Properties predicted by machine learning (not calculations).

| compound | symmetry | system | functional | remark | result |
|---|---|---|---|---|---|
| Si$_{0.36}$Te$_{0.16}$Se$_{0.42}$S$_{0.06}$ glass | - | - | an ML model of a learned potential | - | density (d) 3.20 g/cm^3 |
| Y$_5$Ag$_2$Ru | No. 140 | - | ML-r²SCAN | - | unscreened plasma frequency 2.10 eV |
| Zr$_3$LiC$_4$ | No. 221 | - | ML-r²SCAN | - | predicted VBM–CBM gap 0.00 eV |
| CaOs$_3$Ge | No. 129 | - | ML-r²SCAN | - | formation energy from the elements -0.10 eV/atom |
| PtTe$_2$/BiOBr monolayer contact | - | - | ML-r2SCAN+rVV10 with HSE06 band edges | this method failed a lab check | Schottky barrier Φ$_n$ -0.28 eV |
| Ta(110) on Hf-ended SrHfO3(101) (orthorhombic perovskite structure) | - | - | ML-r2SCAN+rVV10 with HSE06 band edges | - | Schottky barrier Φ$_n$ 1.94 eV |
| K2RbP | Fm-3m, #225 | temperature: 300 | ML-r²SCAN | - | isotopically pure average lattice thermal conductivity at 300 K (r2SCAN, BTE) 0.86 W/(m K) |
| In0.75Ga0.25As0.1875P0.8125/In0.0625Al0.9375As0.5P0.5 on GaAs(001) | - | - | ML-HSE06 with spin–orbit coupling | this method failed a lab check | valence band offset ΔE$_v$ (positive if lower in the second layer) 0.45 eV |
| CuAsS | Pnma | (100) surface | ML-RPBE | - | OOH adsorption energy (RPBE) 4.29 eV |
| Ba$_2$Pb$_2$CdO$_7$ | No. 113 | - | ML-HSE | - | predicted VBM–CBM gap 2.00 eV |
| Ag(111)/PbI$_2$ monolayer contact | - | - | ML-r2SCAN+rVV10 | - | unrelaxed separation energy per unit area 0.40 J/m^2 |
| amorphous Sb77Sr23 oxide | - | - | ML-HSE | a learned potential made the glass | predicted bandgap energy with band tails included 3.68 eV |
| CdSe/In$_{0.75}$Ga$_{0.25}$As$_{0.6875}$P$_{0.3125}$, strained to InP (001) | - | - | ML-HSE06 with spin–orbit coupling | this method failed a lab check | conduction band offset ΔE$_c$ (positive if lower in the first layer) 0.06 eV |
| ZnHg15Be16Te32 | I-4 | - | ML-HSEsol | - | predicted VBM–CBM gap 1.82 eV |
| Nb | - | dilute Ga dopant | ML-r²SCAN | - | enthalpy of solution from the pure element -0.79 eV |
| Ta$_{0.58}$Si$_{0.25}$Mg$_{0.09}$Ti$_{0.08}$O$_{2.2}$ glass | - | - | an ML model of a learned potential | - | density (d) 5.28 g/cm^3 |